Estimates, from a fitted model

# ML-estimated effective electron mass [m₀]; ML-estimated modulus of rigidity [GPa]; ML-estimated modulus of compression [GPa]
Sr3CdNb2O9 (space group P-3m1) | 1.4 60 137
Li4GeSe4 (space group Pnma) | 0.65 14.9 29.5
SbTeBr | 0.27 11.4 22.9
RbSe | 0.56 7.4 16.3